These calculated values have been blurred a little, so none is exact

The B_Ga substitutional defect adjacent to Li occupying one Ga site in wurtzite GaN was studied in approximate HSE06 (remark: the host may rearrange around B_Ga–Li_Ga(+2)), where its binding energy (attraction positive) for B_Ga(+1) + Li_Ga(+1) → B_Ga–Li_Ga(+2) equals 0.92 eV.